Estimates for ideal, clean interfaces

Fd-3m ZrMo2(110) on I4/m Zr5Te4(100); surrogate r2SCAN+rVV10; work of separation: 2.02 J/m²
interface between Sr(111) and BaF2(110); surrogate r2SCAN+rVV10 (remark: this method failed a lab check: a work of adhesion's change between two substrates); work of separation: 0.49 J/m²
Ir(111) (Fm-3m)/SrCaGe(001) (Pnma); surrogate r2SCAN+rVV10 (remark: this method failed a lab check: work of separation); work of separation: 2.9 J/m²
BN(110) (F-43m)/BaTiF6(10-10) (R-3m); surrogate r2SCAN+rVV10; work of separation: 0.41 J/m²
Pm-3m NdZn(110) on P63/mmc Pt2B(0001); surrogate r2SCAN+rVV10; work of separation: 3.62 J/m²
Na(110) (Im-3m)/MgSiAs2(101) (I-42d); surrogate r2SCAN+rVV10 (remark: this method failed a lab check: work of separation); work of separation: 1.13 J/m²
RuAl(110) (Pm-3m)/Ti3AlC(100) (Pm-3m); surrogate r2SCAN+rVV10; work of separation: 4.23 J/m²
Pm-3m LiTl(100) on P-4m2 Si3Ge(110) [diamond structure (100)]; surrogate r2SCAN+rVV10 (remark: this method failed a lab check: work of separation); work of separation: 1.65 J/m²
Ba3SnO(100) (Pm-3m)/Cu2ZnSnS4(001) (I-4); surrogate r2SCAN+rVV10 (remark: this method failed a lab check: work of separation); work of separation: 2.34 J/m²
I-42d AgGaTe2(101) on F-43m YNiSb(110); surrogate r2SCAN+rVV10; work of separation: 1.32 J/m²
Cu2SnTe3(010) (Imm2)/Ta5Si3(110) (I4/mcm); surrogate r2SCAN+rVV10; work of separation: 2.58 J/m²
BaTiF6(01-12) (R-3m)/Ga2O3(10-11) (R-3c); surrogate r2SCAN+rVV10; work of separation: 0.72 J/m²
Ni2Si(001) (Pnma)/Yb(100) (Fm-3m); surrogate r2SCAN+rVV10; work of separation: 3.05 J/m²
Im-3m W(111) on Fd-3m MgCu2(111); surrogate r2SCAN+rVV10; work of separation: 3.88 J/m²
Gd2BiO2(101) (I4/mmm)/NbSb2(20-1) (C2/m); surrogate r2SCAN+rVV10; work of separation: 1.07 J/m²
CuTe(001) (Pmmn)/Mg(0001) (P63/mmc); surrogate r2SCAN+rVV10; work of separation: 0.61 J/m²
NbN(10-10) (P-6m2)/CdTe(110) (F-43m); surrogate r2SCAN+rVV10 (remark: this method failed a lab check: work of separation); work of separation: 0.31 J/m²
Fm-3m NaBr(100) on F-43m ZnSe(100); surrogate r2SCAN+rVV10; work of separation: 0.44 J/m²
Ti3AlC2(0001) (P63/mmc)/HoHg(100) (Pm-3m); surrogate r2SCAN+rVV10; work of separation: 3.28 J/m²
TiSi(110) (Pnma)/Mn5Ge3(10-10) (P63/mcm); surrogate r2SCAN+rVV10; work of separation: 2.56 J/m²
NaO(10-10) (P-62m)/Zn2SnO4(010) (Imma) [spinel (110)]; surrogate r2SCAN+rVV10; work of separation: 1.8 J/m²
P63/mmc Ru(0001) on P42/mnm RuO2(110); surrogate r2SCAN+rVV10; work of separation: 2.6 J/m²
TiW(110) (Fd-3m) [bcc (110)]/TbZn(111) (Pm-3m); surrogate r2SCAN+rVV10; work of separation: 3.12 J/m²
interface between Ag(001) and LaPO4(010); surrogate r2SCAN+rVV10 (remark: this method failed a lab check: a work of adhesion's change between two substrates); work of separation: 0.51 J/m²